Fm-3m ThN(111) on R-3m NaHF2(01-12)
functional: ML-r2SCAN+rVV10 with HSE06 band edges
remark: this method failed a lab check
n-type Schottky barrier: 1.3 eV